Machine-learning estimates, not calculations

surrogate r2SCAN+rVV10 run on Fm-3m aluminum(100)/R-3m molybdenum diboride (10-14) interface finished: work of separation = 2.8 J/m²